Surrogate-model predictions

3C-SiC, Pt substituting for Si next to a single F interstitial / estimated HSE06 / binding energy (positive if they attract) (Fermi level at the valence band's top): 0.42 eV
monoclinic HfO2 [P21/c], nearest-neighbour pair of Lu substituting for Hf and interstitial Fe / estimated HSE06 (remark: shallow levels aren't counted) / thermodynamic charge transition level (+2/+1) from the valence band: 2.1 eV